{"compound": "Y3InO6", "space_group": "Ibca", "system": "N on O's site", "method": "ML-HSE06", "remark": "further charges may be stable", "(1+/0) charge transition level above the VBM [eV]": 1.6}